Estimated by a model fitted to DFT

formula & case & theory & migration barrier [eV] \\
\hline
SiGe, ordered as zinc blende (the real alloy is random) & Au in interstitial configuration in the 0 charge state & ML-HSE06 & 0.52 \\